compound	symmetry	system	functional	remark	result
Cd3Ga5Te4Pd8	R3	(01-15) surface	ML-r2SCAN	-	work function Φ 4.48 eV
RhZn on amorphous SiO2	-	-	ML-r2SCAN	a learned potential made the glass; this method failed a lab check	Φm,eff 4.05 eV
interface of Hg0.375Cd0.4375Mg0.1875S0.5625Se0.25Te0.1875 with AlGaAs (43.75% Al) grown on InP(001)	-	-	ML-HSE06 + SOC	this method failed a lab check	CBM of Al0.4375Ga0.5625As relative to Hg0.375Cd0.4375Mg0.1875S0.5625Se0.25Te0.1875 0.90 eV
Si28H26Mn2N4O10	P-1	(110) surface, from the bulk band edges	ML-r2SCAN+rVV10	-	valence band maximum below the vacuum level 5.13 eV
monolayer BiOBr on PtTe2	-	-	ML-r2SCAN+rVV10 with HSE06 band edges	this method failed a lab check	electron Schottky barrier -0.28 eV
P-3m1 CaO2H2(0001)/I4/mmm Ca4P2O(001) heterojunction	-	-	ML-r2SCAN+rVV10 with HSE06 band edges	-	VBM of CaO2H2 relative to Ca4P2O -3.88 eV
Cmcm Ta3N5(110) on Pnma TaVO5(010)	-	-	ML-r2SCAN+rVV10	this method failed a lab check	work of separation 1.29 J m-2
RaSe3O10	P21/c	(100) surface	ML-r2SCAN	-	valence band maximum below the vacuum level 8.39 eV